Estimates, from a fitted model

Columns: ML-estimated fundamental band gap [eV]; ML-estimated bulk modulus [GPa]
ZnCu3H6Cl2O5.4S0.6 (R-3m): 3.2, 40.4
Li₂SeS₃: 2.2, 28.6
NaNb2AsO10: 3.5, 53
Sn₃Se₄Cl: 1.1, 31.3
C₀.₂₅Si₀.₇₅H₃F: 8.2, 6.7
In₀.₅₈Er₁.₄₂FeTe₄: 0.43, 37.4
K₃Ga₃Ge₆.₉₉Sn₀.₀₁Se₂₀: 2.3, 24.2
Li2MgGe3Se8: 2.2, 29.8
KAg₃S₂: 1.3, 40.9
AsPPd₀.₉Ni₀.₁: 0.48, 126
CeCd₃Sb₃ (P6₃/mmc): 0.21, 47.0
MnFe₁₂O₁₉: 1.9, 196
B₀.₆Ga₀.₃₆As₀.₆₄P₀.₄: 1.6, 116
CdAg₂SnTe₄ (I4̄2m): 0.66, 39.4
CsNa₀.₆₂Ce₂Cu₀.₃₈Se₄: 2.0, 35.4
GeSe₃: 1.8, 15.6